| formula | functional | remark | unrelaxed work of adhesion [J m⁻²] |
|---|---|---|---|
| crystalline NbPbN2 on amorphous ZrO2 | ML-DFT (r2SCAN) | a learned potential made the glass | 1.26 |